ML estimates for known or invented materials (not calculations)

* Ca2H3LaSO3Cl2 (No. 2): ML-r2SCAN+rVV10 hole DOS effective mass 5.4 m₀
* RbNaNp2Te4 (rubidium sodium neptunium telluride) (No. 63): ML-r²SCAN hole DOS effective mass 1.33 m₀
* Rb2CsSbSe4 (No. 121): ML-r2SCAN+rVV10 hole DOS effective mass 4.1 m₀
* ZrTeSeO8 (No. 164): ML-r2SCAN+rVV10 hole DOS effective mass 10.1 m₀
* Na3FeP2 (sodium iron phosphide) (No. 14): ML-r²SCAN hole DOS effective mass 3.38 m₀
* K3BaSr2MnH11 (No. 2): ML-r²SCAN hole DOS effective mass 14.5 m₀
* Sr2PbFe2B2P4O18 (No. 2): ML-r2SCAN+U hole DOS effective mass 21.3 m₀
* ScNbO4 (scandium niobium oxide) (No. 15): ML-r²SCAN hole DOS effective mass 3.14 m₀
* Ac2O2(GeN2) (No. 164): ML-r²SCAN hole DOS effective mass 4.1 m₀
* TlCoAsO4 (R-3): ML-r2SCAN+U hole DOS effective mass 10.2 m₀
* InAlSnO4 (P21/c): ML-r2SCAN+rVV10 hole DOS effective mass 3.47 m₀
* Cs2CaICl3 (No. 71): ML-r2SCAN+rVV10 hole DOS effective mass 5.4 m₀
* C14H14ClBrO5 (No. 4): ML-r2SCAN+rVV10 hole DOS effective mass 10.2 m₀
* C17H14O7 (No. 2): ML-r²SCAN hole DOS effective mass 9.1 m₀
* RbMgInF6 (rubidium magnesium indium fluoride) (No. 74): ML-r²SCAN hole DOS effective mass 12.0 m₀
* KBa4Sb3O (No. 140): ML-r2SCAN+rVV10 hole DOS effective mass 2.59 m₀
* RbGaP2O7 (No. 70): ML-r²SCAN hole DOS effective mass 6.4 m₀
* MgAl2SnSb4 (I-42m): ML-r²SCAN hole DOS effective mass 0.89 m₀
* LiMgIn37CrN40 (No. 6): ML-r²SCAN hole DOS effective mass 2.36 m₀
* CsNaLaBr5 (cesium sodium lanthanum bromide) (No. 15): ML-r2SCAN+rVV10 hole DOS effective mass 8.0 m₀
* Al2Te2S (No. 76): ML-r2SCAN+rVV10 hole DOS effective mass 2.63 m₀
* Gd3Si2CS3N5 (I4/mmm): ML-r2SCAN+rVV10 hole DOS effective mass 2.35 m₀
* Cs2AlBSe4 (No. 5): ML-r2SCAN+rVV10 hole DOS effective mass 3.04 m₀
* Co2Cu4IrRhS10 (No. 5): ML-r2SCAN+U hole DOS effective mass 2.68 m₀
* C17H17N3O2S (No. 2): ML-r2SCAN+rVV10 hole DOS effective mass 8.4 m₀
* Sr7Y2Ta2CdO16 (No. 14): ML-r²SCAN hole DOS effective mass 6.4 m₀
* intermetallic FrAu (No. 221): ML-r²SCAN hole DOS effective mass 0.45 m₀
* Ba3SrTeO6 (No. 167): ML-r²SCAN hole DOS effective mass 3.71 m₀
* Ni3TiSn2(PO4)6 (No. 146): ML-r2SCAN+U hole DOS effective mass 11.5 m₀
* La3GaTe6 (lanthanum gallium telluride) (No. 36): ML-r2SCAN+rVV10 hole DOS effective mass 1.19 m₀
* C7H14Mg4O5S (No. 1): ML-r2SCAN+rVV10 hole DOS effective mass 8.8 m₀
* K2Rb4Mg6Te6S3 (No. 12): ML-r2SCAN+rVV10 hole DOS effective mass 2.09 m₀